# Machine-learning estimates

At the ML-r2SCAN level, monoclinic Au<sub>2</sub>Ni<sub>8</sub>Ge (space group C2/m, #12) shows an interband ε2 (3 eV) of 9.7.

At the ML-r2SCAN level, CuGa2Al9 (space group P4/mmm) shows an interband ε2 (3 eV) of 7.9.

At the ML-r2SCAN level, AgPb3 (space group Cm) shows an interband ε2 (3 eV) of 10.8.

At the ML-r2SCAN level, tetragonal VGaCoRh (space group P4mm, #99) shows an interband ε2 (3 eV) of 22.7.

At the ML-r2SCAN level, trigonal Si<sub>3</sub>LaCu<sub>8</sub> (space group P3m1, #156) shows an interband ε2 (3 eV) of 13.6.

At the ML-r2SCAN level, monoclinic Mg<sub>5</sub>W<sub>2</sub>Ba<sub>5</sub> (space group C2/m, #12) shows an interband ε2 (3 eV) of 7.8.

According to ML-r2SCAN, CaAu6Ge3 (space group R3) has an interband ε2 (3 eV) of 11.6.

According to ML-r2SCAN, tetragonal Pt<sub>2</sub>SnAlSc<sub>2</sub>Y<sub>4</sub> (space group I-42m, #121) has an interband ε2 (3 eV) of 10.2.

At the ML-r2SCAN level, orthorhombic SnGeBi<sub>2</sub>P<sub>6</sub> (space group Pmmn, #59) shows an interband ε2 (3 eV) of 17.5.

According to ML-r2SCAN, hexagonal VTi<sub>3</sub> (space group P6<sub>3</sub>/mmc, #194) has an interband ε2 (3 eV) of 18.8.

At the ML-r2SCAN level, tetragonal NiZn<sub>2</sub>RuBa (space group P4/mmm, #123) shows an interband ε2 (3 eV) of 10.4.

At the ML-r2SCAN level, tetragonal Al<sub>2</sub>MnSr<sub>5</sub> (space group I4/mmm, #139) shows an interband ε2 (3 eV) of 5.39.

According to ML-r2SCAN, tetragonal Mg<sub>4</sub>Ir<sub>15</sub>Ta (space group P4/mmm, #123) has an interband ε2 (3 eV) of 15.9.

At the ML-r2SCAN level, orthorhombic Al<sub>2</sub>MgZr<sub>2</sub> (space group Pbam, #55) shows an interband ε2 (3 eV) of 12.2.

According to ML-r2SCAN, Sc14Mn2Zn7Co8Ge (space group Pmm2) has an interband ε2 (3 eV) of 13.8.

At the ML-r²SCAN+rVV10 level, monoclinic Bi<sub>5</sub>Sn<sub>6</sub>MnBa<sub>5</sub>As (space group C2/m, #12) shows an interband ε2 (3 eV) of 14.1.